Task: estimate the ML-PBE0 result for Sr₂Hf₇O₁₆ in R-3, rhombohedral.
Answer: net magnetic moment μ 0.000 μ_B/atom

Q: What does ML-DFT (r2SCAN) give for Nb₃NiIr₄ in I4/mmm, tetragonal?
A: The net magnetic moment μ is 0.000 μ_B/atom.

Task: estimate the ML-DFT (r2SCAN) result for Rb₃InMgHfO₆ in C2, monoclinic.
Answer: net magnetic moment μ 0.000 μ_B/atom

Task: estimate the ML-hybrid DFT (HSE06) result for Sr2MnOsO6 in R-3.
Answer: net magnetic moment μ 0.003 μ_B/atom